Machine-learning estimates, not calculations

triclinic HfZrO₄ (001) [baddeleyite (001)] covered by tetragonal MoSi₂ (001) by ML-estimated r2SCAN+rVV10 (remark: this method failed a lab check: work of separation) → work of separation 1.77 J/m²